Surrogate-model predictions

| formula | symmetry | system | functional | result |
|---|---|---|---|---|
| monoclinic ZrO2 | - | Be interstitial as a nearest neighbour of the Cr_i defect | estimated HSE06 | association energy for Be_i(+2) + Cr_i(0) → Be_i–Cr_i(+2) 0.48 eV |
| monoclinic HfO2 | P21/c | nearest-neighbour configuration of the Si-on-Hf substitution and interstitial Li | surrogate HSE06 | binding energy (positive if they attract) (Fermi level at the conduction band's bottom) 0.91 eV |